Machine-learning estimates, not calculations

hafnium zirconate (Pc), Al_Zr-W_Hf, modeled as an ordered alloy by ML-predicted HSE06 (remark: shallow levels aren't counted) => transition level above valence band (+1/0) 3.35 eV
2H-tungsten(IV) selenide, F_Se-Mo_W by surrogate HSE06 (remark: shallow levels aren't counted) => transition level above valence band (+1/0) 0.79 eV
zinc-blende ZnSe (F-43m), Al on Zn's site next to C on Se's site by ML-predicted HSE06 (remark: shallow levels aren't counted) => transition level above valence band (0/-1) 0.58 eV
o-hafnium(IV) oxide (Pca2_1), N_O-N_i by estimated HSE06 (remark: shallow levels aren't counted) => transition level above valence band (0/-2) 3.2 eV
wurtzite BeO (P63mc), Sc on Be's site next to interstitial F by ML-HSE06 (remark: shallow levels aren't counted) => transition level above valence band (+1/0) 1.37 eV
α-gallium mononitride, F_N-W_Ga by ML-estimated HSE06 (remark: shallow levels aren't counted) => transition level above valence band (+4/+3) 0.88 eV
alpha-quartz silicon(IV) oxide, N_i-Na_i by ML-HSE06 (remark: shallow levels aren't counted) => transition level above valence band (0/-2) 7.56 eV
monoclinic zirconium(IV) oxide (P2_1/c), Si_O-W_Zr by estimated HSE06 (remark: shallow levels aren't counted) => transition level above valence band (-1/-2) 4.39 eV
beta-gallium sesquioxide (C2/m), Mo_Ga-Va_Ga by ML-estimated HSE06 (remark: shallow levels aren't counted) => transition level above valence band (-1/-2) 2.91 eV
sinoite (disilicon dinitride oxide), F_O-Sr_Si by estimated HSE06 (remark: shallow levels aren't counted) => transition level above valence band (+1/0) 1.12 eV
cubic indium monophosphide (F-43m), Ca_In-Mn_i by ML-predicted HSE06 (remark: shallow levels aren't counted) => transition level above valence band (+1/0) 0.86 eV
rhombohedral lanthanum aluminium oxide (R-3c), C_La-Sr_Al by estimated HSE06 (remark: shallow levels aren't counted) => transition level above valence band (-2/-4) 4.31 eV